Approximate values: calculated results with some random noise added.

Question: For tantalum in tungsten at 650 K, what is the segregation free energy at grain boundaries (ΔF_seg) in approximate r²SCAN? Answer: 0.0 eV.
Q: What is the approximate r²SCAN segregation free energy at grain boundaries (ΔF_seg) for rhodium in gold at 550 K? A: about -0.2 eV.
Entry for Rh solute in hcp Co at 600 K: approximate r²SCAN segregation free energy at grain boundaries (ΔF_seg) = about -0.3 eV.
The segregation free energy at grain boundaries (ΔF_seg) for mercury in gold at 650 K, according to approximate r²SCAN, is -0.20 eV.
For rhodium in gold at 550 K, approximate r²SCAN gives the segregation free energy at grain boundaries (ΔF_seg) as 0.1 eV.
Q: What is the approximate r²SCAN segregation free energy at grain boundaries (ΔF_seg) for P in Ir at 800 K? A: about -1.65 eV.
Approximate r²SCAN segregation free energy at grain boundaries (ΔF_seg) for P solute in hcp Co at 800 K: about 0.02 eV.
For a system consisting of strontium in gold at 600 K, the approximate r²SCAN segregation free energy at grain boundaries (ΔF_seg) is about -1.06 eV.
Note on arsenic in molybdenum at 700 K: segregation free energy at grain boundaries (ΔF_seg) with approximate r²SCAN is -1.37 eV.
Within the approximate r²SCAN approximation, the segregation free energy at grain boundaries (ΔF_seg) for Os in Ag at 450 K takes the value -0.05 eV.
The predicted segregation free energy at grain boundaries (ΔF_seg) for In in Co at 800 K, using approximate r²SCAN, is -1.1 eV.
Approximate r²SCAN puts the segregation free energy at grain boundaries (ΔF_seg) for chromium in titanium at 450 K at about -0.24 eV.
